# Neural-network predictions for materials that may not exist (not first-principles results)

ML-r²SCAN with HSE06 band edges run on Cu2W2O7 (space group P-1, No. 2), Nb_W defect (remark: further charges may be stable) finished: transition level above valence band (0/-1) = 0.59 eV
ML-HSE06 hybrid DFT run on Ba2Bi2O2Se3 (space group C2/m), Ba on Bi's site (remark: further charges may be stable) finished: transition level above valence band (0/-1) = 0.03 eV
ML-r²SCAN with HSE06 band edges run on K3Ac(PO4)2 (space group P21/m), K on P's site (remark: further charges may be stable) finished: transition level above valence band (0/-1) = 2.43 eV
ML-r²SCAN with HSE06 band edges run on YZnPO (space group R-3m, No. 166), Al_O defect (remark: further charges may be stable) finished: transition level above valence band (0/-1) = 0.67 eV
ML-r²SCAN with HSE06 band edges run on BP (space group F-43m, No. 216), O_P defect (remark: further charges may be stable) finished: transition level above valence band (0/-1) = 1.86 eV
ML-HSE06 hybrid DFT run on Rb2HfIBr5 (space group I4mm), Rb vacancy (remark: further charges may be stable) finished: transition level above valence band (0/-1) = 0.57 eV
ML-r²SCAN with HSE06 band edges run on SrCaSi (space group Pnma, No. 62), Li_Ca defect (remark: further charges may be stable) finished: transition level above valence band (0/-1) = 0.01 eV
ML-r²SCAN with HSE06 band edges run on BaMg2S3 (space group P-3m1, No. 164), Sb_S defect (remark: further charges may be stable) finished: transition level above valence band (0/-1) = 1.46 eV
ML-HSE06 hybrid DFT run on Sr2In2O5 (space group C2/m, No. 12), N_O defect (remark: further charges may be stable) finished: transition level above valence band (0/-1) = 1.53 eV
ML-r²SCAN+rVV10 with HSE06 band edges run on Ca3CdTe4 (space group P-43m, No. 215), V_Te defect (remark: further charges may be stable) finished: transition level above valence band (0/-1) = 2.73 eV
ML-r²SCAN with HSE06 band edges run on LiCuIn2Te4 (space group Pc, No. 7), S_In defect (remark: further charges may be stable) finished: transition level above valence band (0/-1) = 0.65 eV
ML-r²SCAN with HSE06 band edges run on Sr2GaNbO6 (space group Fm-3m), Ga on Nb's site (remark: further charges may be stable) finished: transition level above valence band (0/-1) = 0.93 eV
ML-r²SCAN with HSE06 band edges run on Nd2MgPtO6 (space group P2_1/c, No. 14), Nd_Pt defect (remark: further charges may be stable; 4f levels left out) finished: transition level above valence band (0/-1) = 0.59 eV
ML-r²SCAN+rVV10 with HSE06 band edges run on MgHgSn2As4 (space group I-4, No. 82), Li_Hg defect (remark: further charges may be stable) finished: transition level above valence band (0/-1) = 0.01 eV
ML-r²SCAN+rVV10 with HSE06 band edges run on Sn(IO3)4 (space group P-1), Zn on Sn's site (remark: further charges may be stable) finished: transition level above valence band (0/-1) = 0.92 eV
ML-DD-RSH-CAM run on Rb5Na3Mo4O16 (space group P1, No. 1), V_O defect (remark: further charges may be stable) finished: transition level above valence band (0/-1) = 7.71 eV
ML-HSE06 hybrid DFT run on RbDyO2 (space group R-3m, No. 166), Cl_O defect (remark: further charges may be stable; 4f levels left out) finished: transition level above valence band (0/-1) = 5.23 eV
ML-HSE06 hybrid DFT run on MgGeO3 (space group C2/c), C on O's site (remark: further charges may be stable) finished: transition level above valence band (0/-1) = 3.13 eV
ML-r²SCAN with HSE06 band edges run on HgBeSe2 (space group Pna2_1, No. 33), Hg_Se defect (remark: further charges may be stable) finished: transition level above valence band (0/-1) = 1.82 eV
ML-HSE06 hybrid DFT run on SrSiTeO6 (space group P-6c2, No. 188), Ni_Te defect (remark: further charges may be stable) finished: transition level above valence band (0/-1) = 1.42 eV
ML-DD-RSH-CAM run on Ca2TiO4 (space group Pnma, No. 62), Nb_Ti defect (remark: further charges may be stable) finished: transition level above valence band (0/-1) = 7.23 eV
ML-HSE06 hybrid DFT run on InBSb2 (space group I-42d, No. 122), Sb_In defect (remark: further charges may be stable) finished: transition level above valence band (0/-1) = 0.85 eV
ML-r²SCAN with HSE06 band edges run on Sc2SeS2 (space group Immm, No. 71), Co_Sc defect (remark: further charges may be stable) finished: transition level above valence band (0/-1) = 0.65 eV
ML-r²SCAN with HSE06 band edges run on In7GaO12 (space group C2/c, No. 15), I_O defect (remark: further charges may be stable) finished: transition level above valence band (0/-1) = 3.07 eV